Surrogate-model predictions

We ran ML-estimated r2SCAN+rVV10 on Ba3GeO (010)/cesium zirconium chloride (100) and found that its interface separation energy is 0.7 J/m2. When lead telluride (100)/BaAgP (10-10) is calculated with ML-estimated r2SCAN+rVV10, the interface separation energy is 0.8 J/m2. When zinc orthostannate (100) [spinel (110)]/BaAu2P4 (001) is calculated with ML-estimated r2SCAN+rVV10, the interface separation energy is 1.5 J/m2. When the magnesium (0001)/iridium oxide (110) (rutile structure) interface is calculated with ML-estimated r2SCAN+rVV10 (remark: this method has passed no lab check, and failed one on pairs that react), the work of interfacial separation per unit area is 3.6 J/m2. When the nickel monoaluminide (110)/silica (110) (rutile structure) interface is calculated with ML-estimated r2SCAN+rVV10 (remark: this method failed a lab check: a work of adhesion's change between two substrates), the work of interfacial separation per unit area is 0.8 J/m2. We ran ML-estimated r2SCAN+rVV10 on the rhodium (001)/iridium monosilicide (011) (MnP structure) interface (remark: this method has passed no lab check, and failed one on pairs that react) and found that its work of interfacial separation per unit area is 4.2 J/m2. When AlInN2 (100) [wurtzite (11-20)]/lanthanum disilicate (001) is calculated with ML-estimated r2SCAN+rVV10, the interface separation energy is 1.8 J/m2. When Nb5Se4 (100)/SrPd5 (10-10) is calculated with ML-estimated r2SCAN+rVV10, the interface separation energy is 1.6 J/m2. We ran ML-estimated r2SCAN+rVV10 on the zirconium (0001)/potassium magnesium fluoride (110) (cubic perovskite structure) interface (remark: this method failed a lab check: a work of adhesion's change between two substrates) and found that its work of interfacial separation per unit area is 1 J/m2. We ran ML-estimated r2SCAN+rVV10 on P4/nmm Ta2Se(001) on Pnma MoO3(100) (remark: this method failed a lab check: work of separation) and found that its interface separation energy is 0.4 J/m2. We ran ML-estimated r2SCAN+rVV10 on SmRh (111)/tantalum disulfide (0001) and found that its interface separation energy is 2.5 J/m2. When P4/mmm TiAl(001) on Pm-3m Mg3NF3(100) is calculated with ML-estimated r2SCAN+rVV10 (remark: this method failed a lab check: work of separation), the interface separation energy is 1.5 J/m2.